Learned estimates of DFT results for real and hypothetical materials:

With an ML model of a dielectric-dependent hybrid + spin-orbit coupling, we obtain for β-Ga<sub>1.75</sub>In<sub>0.25</sub>O<sub>3</sub>/β-In<sub>0.5</sub>Al<sub>1.5</sub>O<sub>3</sub>, coherently strained to (−201)-oriented β-Al<sub>0.5</sub>Ga<sub>1.5</sub>O<sub>3</sub> (remark: this method failed a lab check) a hole barrier from β-In<sub>0.25</sub>Ga<sub>1.75</sub>O<sub>3</sub> into β-Al<sub>1.5</sub>In<sub>0.5</sub>O<sub>3</sub> of 0.19 eV.